Surrogate-model predictions

Ba substituting for Hf paired with Be at a site normally held by Hf at nearest-neighbour distance in monoclinic HfO2 was studied in estimated HSE06 (remark: shallow levels aren't counted), where its thermodynamic -2/-3 level above the valence band equals 2.67 eV. Within estimated HSE06, the P_C-V_Si pair in 4H-SiC (remark: shallow levels aren't counted) is found to have a transition level above valence band (-1/-2) of 2.39 eV. Within surrogate HSE06, Ge on Si's site next to Mg on Si's site in silicon (remark: shallow levels aren't counted) is found to have a E(0/-1) − E_VBM of 0.5 eV. Within ML-HSE06, a complex of a Mo_W substitution and an iron interstitial in bulk 2H-WSe2 (remark: shallow levels aren't counted) is found to have a location of ε(+2/+1) above the valence band edge of 0.47 eV. A complex of Te substituting for O and interstitial Cl in wurtzite BeO was studied in surrogate HSE06 (remark: shallow levels aren't counted), where its E(+1/0) − E_VBM equals 5.04 eV. Within ML-predicted HSE06, the Mg_B-Cu_i pair in cubic BN (remark: shallow levels aren't counted) is found to have a +1/0 thermodynamic level (from VBM) of 2.06 eV. Mg on La's site next to interstitial vanadium (V, which isn't a vacancy) in rhombohedral LaAlO3 (space group R-3c) was studied in ML-predicted HSE06 (remark: shallow levels aren't counted), where its triple donor level (2+/3+) above E<sub>v</sub> equals 1.28 eV. Within ML-predicted HSE06, the Ga_Al-Re_Al complex in theta-Al2O3 (space group C2/m) (remark: shallow levels aren't counted) is found to have a transition level above valence band (+2/+1) of 2.31 eV. Te on O's site next to interstitial F in InGaZnO4 (space group P2/m) (an ordered alloy) was studied in ML-estimated HSE06 (remark: shallow levels aren't counted), where its thermodynamic +2/+1 level above the valence band equals 0.86 eV. C at an O site paired with a F atom at an interstitial site in rock-salt MgO was studied in ML-predicted HSE06 (remark: shallow levels aren't counted), where its +5/+3 thermodynamic level (from VBM) equals 1.01 eV. Within surrogate HSE06, interstitial Na beside As substituting for Si in α-quartz SiO2 (remark: shallow levels aren't counted) is found to have a transition level above valence band (+1/0) of 3 eV. Within estimated HSE06, substitutional carbon on the nitrogen sublattice next to a N_i interstitial in wurtzite GaN (remark: shallow levels aren't counted) is found to have a transition level above valence band (+2/0) of 1.38 eV. Within estimated HSE06, the Cu_Zr-Sb_Zr pair in monoclinic ZrO2 (remark: shallow levels aren't counted) is found to have a transition level above valence band (+1/0) of 0.79 eV. A Cr interstitial beside W at an In site in bixbyite In2O3 was studied in ML-HSE06 (remark: shallow levels aren't counted), where its E(+2/+1) − E_VBM equals 2.48 eV. Within ML-predicted HSE06, interstitial N and the Br-on-F substitution side by side in fluorite CaF2 (remark: shallow levels aren't counted) is found to have a location of ε(+1/0) above the valence band edge of 4.18 eV. Interstitial F next to interstitial K in rutile GeO2 was studied in estimated HSE06 (remark: shallow levels aren't counted), where its location of ε(+2/+1) above the valence band edge equals 0.01 eV. Within ML-estimated HSE06, La on Mo's site next to a vacancy of Mo in molybdenite (MoS2) (space group P63/mmc) (remark: shallow levels aren't counted) is found to have a transition level above valence band (-1/-2) of 0.81 eV. Within ML-HSE06, an extra F atom between lattice sites directly beside a single N interstitial in zinc-blende CdTe (remark: shallow levels aren't counted) is found to have a ε(-1/-2) referenced to the valence band edge of 1.07 eV. Within surrogate HSE06, a complex of an Ag_Ce substitution and a magnesium atom occupying a cerium site in ceria (CeO2) (space group Fm-3m) (remark: shallow levels aren't counted) is found to have a transition level above valence band (-2/-3) of 1.41 eV. Within ML-HSE06, a single Ba atom replacing C directly beside Be at a site normally held by C in diamond (remark: shallow levels aren't counted) is found to have a ε(+2/+1) above the valence band maximum of 0.5 eV. Within surrogate HSE06, Te on N's site next to interstitial Ni in w-AlN (remark: shallow levels aren't counted) is found to have a +3/+2 ionization level above the VBM of 0.66 eV. Within ML-HSE06, Li at a Zn site paired with a F atom at an interstitial site in wurtzite ZnO (remark: shallow levels aren't counted) is found to have a -1/-2 ionization level above the VBM of 1.53 eV. Se substituting for S paired with As at a site normally held by W at nearest-neighbour distance in tungstenite (WS2) (space group P63/mmc) was studied in ML-HSE06 (remark: shallow levels aren't counted), where its 0/-1 level relative to the VBM equals 0.16 eV. Within ML-HSE06, interstitial Li beside a vacancy on the Si site in β-Si3N4 (space group P63/m) (remark: shallow levels aren't counted) is found to have a transition level for 0/-1 relative to the VBM of 0.83 eV. Sodium in place of one hafnium atom next to a vacant hafnium site in Hf0.5Zr0.5O2 in hafnia's polar orthorhombic form, with Hf and Zr in alternate (001) planes was studied in ML-predicted HSE06 (remark: shallow levels aren't counted), where its -2/-3 ionization level above the VBM equals 1.81 eV. The H_i-Mn_i pair in zircon-type ZrSiO4 was studied in ML-HSE06 (remark: shallow levels aren't counted), where its position of the +3/+2 level above the VBM equals 2.51 eV. Substitutional P on the Sn sublattice beside a Be atom occupying a Sn site in rutile SnO2 was studied in ML-estimated HSE06 (remark: shallow levels aren't counted), where its transition level above valence band (+2/+1) equals 0.35 eV. Within estimated HSE06, the B_Sr-Sc_Sr pair in tetragonal SrTiO3 (space group I4/mcm) (remark: shallow levels aren't counted) is found to have an energy of the +2/0 transition above the valence band top of 3.17 eV. Within surrogate HSE06, a complex of copper replacing a gallium atom and a V_O vacancy in β-Ga2O3 (remark: shallow levels aren't counted) is found to have an energy of the 0/-2 transition above the valence band top of 3.72 eV. Within ML-estimated HSE06, the Mg-on-La substitution with interstitial O as its nearest neighbour in A-type La2O3 (remark: shallow levels aren't counted) is found to have an energy of the -1/-3 transition above the valence band top of 2.32 eV.